β-AlGaO₃–β-(Al₀.₇₅Ga₀.₂₅)₂O₃ heterointerface, pseudomorphic on β-Ga₂O₃(001)
functional: an ML model of a dielectric-dependent hybrid + spin-orbit coupling
remark: this method failed a lab check
ΔEc (β-Al₁.₅Ga₀.₅O₃ relative to β-AlGaO₃): 0.37 eV

YZnSi (yttrium zinc silicide) [No. 194]
functional: ML-r²SCAN
shear modulus μ: 69 GPa

ordered AgTe₀.₅S₁.₅ [No. 9], N_S, at the defect's most favorable μ limit
functional: ML-r2SCAN with HSE06 band edges
remark: further charges may be stable
energy of defect formation with the Fermi level at the gap centre: 3.18 eV

PrCoB (praseodymium cobalt boride) [No. 129], (1 0 1) face
functional: ML-r²SCAN
vacuum work function: 3.31 eV

amorphous As24Ge19P17Bi40
functional: ML-r2SCAN+rVV10
remark: a learned potential made the glass
mass per unit volume: 6.26 g/cc

Ca₃Ge₂Sb₃ [No. 63], (0 0 1) face
functional: ML-r2SCAN+rVV10
surface energy per unit area: 0.55 J m⁻²

amorphous Ge₀.₄₈Sr₀.₃₂Al₀.₂OxNy (N/(N+O) = 0.21)
functional: ML-HSE
remark: a learned potential made the glass
predicted Eg including tail states: 3.82 eV

Bi (bismuth) [No. 166], In at infinite dilution
functional: ML-r2SCAN+rVV10
dissolution energy from the elemental solute: 0.29 eV

Bi2SnSe4 [Cmcm], (112) surface
functional: ML-r2SCAN+rVV10
surface energy per unit area: 0.38 J m⁻²

GaAsSb (87.5% Sb)–Cd₀.₆₂₅Mg₀.₃₇₅Se₀.₉₃₇₅Te₀.₀₆₂₅ heterointerface, pseudomorphic on InP(110)
functional: ML-HSE06 + spin-orbit coupling
remark: this method failed a lab check
ΔEc (Cd₀.₆₂₅Mg₀.₃₇₅Se₀.₉₃₇₅Te₀.₀₆₂₅ relative to GaAs₀.₁₂₅Sb₀.₈₇₅): -0.38 eV

NiO₂ (nickel dioxide) [No. 139], (0 0 1) face
functional: ML-r2SCAN+rVV10
ionization potential: 7.77 eV

LuS (100)/RuGa₂ (001) interface
functional: ML-r2SCAN+rVV10
remark: this method failed a lab check
work per unit area to separate the interface into two free surfaces: 2.10 J m⁻²